Values estimated by a neural network for materials that may not exist.

| Crystal | Symmetry | Theory | Minimum plasma frequency [eV] |
|---|---|---|---|
| Ba₂Pt₄InGa₃ | P4̄m2 | ML-r2SCAN | 3.00 |
| ScTi₁₀GaSi₄ | P6mm | ML-r2SCAN | 1.43 |
| Fe₂Ni₄SnGe₃C | R3 | ML-r2SCAN | 1.53 |
| Hf₆Al₁₀Fe₃Au₃ | P4/mbm | ML-r2SCAN | 1.45 |
| Y₃Mg₃AgCuRh | R3 | ML-r2SCAN | 2.92 |
| CaAgGa₆ | P4/mmm | ML-r2SCAN | 3.88 |
| Ba₂InSb₃AsAu₃ | C2/m | ML-r2SCAN+rVV10 | 1.57 |
| Mn3Ga2In3 | Cmcm | ML-r2SCAN | 2.61 |
| Al₂Ga₅Ni₁₂Ag₆Au₆ | I4/mmm | ML-r2SCAN | 3.61 |
| InTaZn | I4mm | ML-r2SCAN | 2.80 |
| La₁₂Ta₂₈Nb₇Ir₁₃Rh | I4/mmm | ML-r2SCAN | 1.77 |
| Cs₂Yb₂SbP | P4mm | ML-r2SCAN+rVV10 | 0.50 |